- amorphous Ge50B37Mg13 oxide: ML-r2SCAN+rVV10 (remark: a learned potential made the glass) Young's modulus 49.9 GPa